Machine-learning estimates, not calculations

formula & symmetry & case & method & result \\
\hline
zinc-blende ZnTe & - & As on Te moving with a neighbouring V_Te carrying total charge +1 & ML-r2SCAN & energy barrier for diffusion (excluding formation) 1.57 eV \\
ZnO & P63mc & La substituting Zn and migrating via a Zn vacancy carrying total charge -1, wurtzite & ML-r2SCAN & migration enthalpy 1.77 eV \\
SiC & F-43m & interstitial O atom in the +2 charge state, 3C & surrogate r2SCAN & migration enthalpy 3.15 eV \\
GaSb & - & Sc on Ga moving with a neighbouring V_Ga in charge state +1, zinc-blende & ML-HSE06 & migration barrier 1.74 eV \\
bixbyite In2O3 & - & interstitial Pd [+3] & ML-predicted r2SCAN & energy barrier for diffusion (excluding formation) 1.13 eV \\
C & Fd-3m & Cl hopping via vacancies, diamond-cubic, on C's site, paired with a vacancy of C, charge +1 & ML-r2SCAN & migration barrier 6.92 eV \\
Si3N4 & P63/m & migration of interstitial Te, β-phase, charge 0 & ML-HSE06 & migration enthalpy 0.26 eV \\
ZrO2 & - & Sr_Zr–V_Zr complex in the -6 charge state, tetragonal & ML-estimated r2SCAN & rate-limiting migration barrier 3.16 eV \\
fcc Ag & - & Nb_Ag-V_Ag pair & ML-r2SCAN & migration barrier 0.65 eV \\
fluorite CaF2 & - & interstitially diffusing Ba in the +2 charge state & ML-estimated r2SCAN & energy barrier for diffusion (excluding formation) 2.28 eV \\
germanium & - & Ni interstitial with charge +1 & estimated r2SCAN & migration barrier 0.12 eV \\
BAs & F-43m & migration of interstitial N, zinc-blende, charge -3 & ML-estimated HSE06 & rate-limiting migration barrier 1.94 eV \\